Surrogate-model predictions

| Formula | Symmetry | System | Method | Remark | Result |
|---|---|---|---|---|---|
| ZrO2 | P42/nmc | Co atom at an interstitial site carrying total charge 0, tetragonal | surrogate r2SCAN | - | migration enthalpy 1.56 eV |
| 4H-SiC | P63mc | nearest-neighbour pair of substitutional P on the Si site and Al at a site normally held by C | ML-HSE06 | - | binding energy of the +2 complex 0.46 eV |
| monoclinic HfO2 | - | single Cu interstitial directly beside an interstitial H atom | ML-predicted HSE06 | - | energy released by the reaction Cu_i(+2) + H_i(+1) → Cu_i–H_i(+3) -0.32 eV |
| bixbyite Y2O3 | - | Mn interstitial next to one Sb atom in place of a host Y atom | ML-HSE06 | shallow levels aren't counted | +4/+3 level below the conduction band minimum 3.8 eV |
| InGaZnO4 | P2/m | extra H atom between lattice sites as a nearest neighbour of one Fe atom in place of a host In atom, an ordered alloy | ML-HSE06 | shallow levels aren't counted | +2/+1 charge-state transition energy above the VBM 0.03 eV |
| TiO2 | I41/amd | mobile interstitial Mo [+3], anatase | estimated r2SCAN | - | migration barrier 1.43 eV |
| α-Al2O3 | R-3c | complex of an As_O substitution and an extra, interstitial nickel atom | ML-estimated HSE06 | shallow levels aren't counted | -1/-2 ionization level above the VBM 8.1 eV |
| zinc-blende InP | - | nearest-neighbour pair of Ga at a site normally held by In and Se occupying one P site | ML-HSE06 | - | binding energy (positive if they attract) (Ga_In(0) + Se_P(+1) → Ga_In–Se_P(+1)) -0.01 eV |